A fitted model's guesses for real and hypothetical materials.

Calculations on ML GeS in contact with Mo(110) with ML-r2SCAN+rVV10 with HSE06 band edges (remark: this method failed a lab check) yield a Schottky barrier to the conduction band of 1.0 eV.